Surrogate-model predictions

compound; space group; case; method; binding energy (positive if they attract) (Ca_Ga(0) + Lu_Zn(+1) → Ca_Ga–Lu_Zn(+1)) [eV]
InGaZnO4; P2/m; Ca on Ga's site next to Lu on Zn's site, an ordered alloy; ML-DFT-HSE06; 0.15